Machine-learning estimates, not calculations

At the ML-r²SCAN+rVV10 level, the CuAu<sub>3</sub>(111)/LaGaO<sub>3</sub>(110) interface (remark: this method failed a lab check: work of separation) shows an ideal work of separation of 0.77 J m-2.

According to ML-r²SCAN+rVV10, the Ta(110)/KYS<sub>2</sub>(10-14) interface (remark: this method failed a lab check: work of separation) has an ideal work of separation of 1.29 J m-2.

According to ML-r²SCAN+rVV10, the hexagonal MoTe<sub>2</sub>(0001)/TlF<sub>3</sub>(010) interface has an ideal work of separation of 0.61 J m-2.

At the ML-r²SCAN+rVV10 level, R-3m KDyS2(0001) on I4/mmm Ba2SnO4(001) shows an ideal work of separation of 0.42 J m-2.

According to ML-r²SCAN+rVV10, the LiBr(110)/SnO(001) interface has an ideal work of separation of 0.28 J m-2.

According to ML-r²SCAN+rVV10, the Y<sub>3</sub>Ge<sub>4</sub>(001)/ScTaO<sub>4</sub>(110) interface (remark: this method failed a lab check: work of separation) has an ideal work of separation of 1.39 J m-2.

According to ML-r²SCAN+rVV10, the Gd<sub>3</sub>BiO<sub>3</sub>(100)/Li<sub>2</sub>Te(111) interface has an ideal work of separation of 0.47 J m-2.

According to ML-r²SCAN+rVV10, the TaIr<sub>3</sub>(111)/SnO<sub>2</sub>(101) interface (remark: this method failed a lab check: work of separation) has an ideal work of separation of 3.11 J m-2.

At the ML-r²SCAN+rVV10 level, the TaN(10-11) (P-6m2)/TiC(100) interface shows an ideal work of separation of 3.61 J m-2.

According to ML-r²SCAN+rVV10, I4/mcm V5Si3(101) on P-31c Ti3O(10-10) has an ideal work of separation of 4.28 J m-2.

At the ML-r²SCAN+rVV10 level, the SrHg(111)/TaS<sub>2</sub>(0001) interface shows an ideal work of separation of 1.83 J m-2.

According to ML-r²SCAN+rVV10, the YSe(100)/MgAl<sub>2</sub>O<sub>4</sub>(100) interface (remark: this method failed a lab check: work of separation) has an ideal work of separation of 1.94 J m-2.

At the ML-r²SCAN+rVV10 level, La(001) on top of Mo<sub>2</sub>N(100) (anti-anatase structure) (remark: this method has passed no lab check, and failed one on pairs that react) shows an ideal work of separation of 2.34 J m-2.

At the ML-r²SCAN+rVV10 level, the NiSb<sub>2</sub>(010)/rhombohedral LaAlO<sub>3</sub>(11-20) interface (remark: this method failed a lab check: work of separation) shows an ideal work of separation of 0.83 J m-2.

According to ML-r²SCAN+rVV10, C2/m HgCdO2(11-1) on Pna21 BeSiN2(010) has an ideal work of separation of 2.13 J m-2.

At the ML-r²SCAN+rVV10 level, I4/mmm VNi3(112) on R-3m BaGeF6(01-12) (remark: this method failed a lab check: work of separation) shows an ideal work of separation of 0.75 J m-2.

At the ML-r²SCAN+rVV10 level, Fm-3m LaS(100) on P63/mmc MoSe2(0001) (remark: this method failed a lab check: work of separation) shows an ideal work of separation of 0.84 J m-2.

At the ML-r²SCAN+rVV10 level, the TiSi<sub>2</sub>(010) (Fddd)/AuSn(0001) interface shows an ideal work of separation of 2.48 J m-2.

At the ML-r²SCAN+rVV10 level, the TaO<sub>2</sub>(101)/PtSi(100) interface shows an ideal work of separation of 2.08 J m-2.

At the ML-r²SCAN+rVV10 level, the YPt<sub>3</sub>(110)/TiSi(001) interface shows an ideal work of separation of 4.3 J m-2.

At the ML-r²SCAN+rVV10 level, the Ta<sub>5</sub>N<sub>6</sub>(0001)/MgO<sub>2</sub>H<sub>2</sub>(0001) interface (remark: this method failed a lab check: work of separation) shows an ideal work of separation of 2.01 J m-2.

According to ML-r²SCAN+rVV10, the MgGeN<sub>2</sub>(010)/Ge<sub>2</sub>ON<sub>2</sub>(110) interface has an ideal work of separation of 3.56 J m-2.

According to ML-r²SCAN+rVV10, Na(110) on top of SrO(001) (rock salt structure) (remark: this method failed a lab check: a work of adhesion's change between two substrates) has an ideal work of separation of 0.37 J m-2.

According to ML-r²SCAN+rVV10, the monoclinic MoO<sub>2</sub>(10-1)/Au<sub>2</sub>O<sub>3</sub>(010) interface (remark: this method failed a lab check: work of separation) has an ideal work of separation of 1.7 J m-2.